Estimated by a model fitted to DFT

estimated hybrid DFT (HSE06) run on polar orthorhombic hafnium oxide [Pca21, no. 29], Y substituting for Hf adjacent to As substituting for O finished: binding energy (positive if they attract) (As_O(+3) + Y_Hf(-1) → As_O–Y_Hf(+2)) = 0.77 eV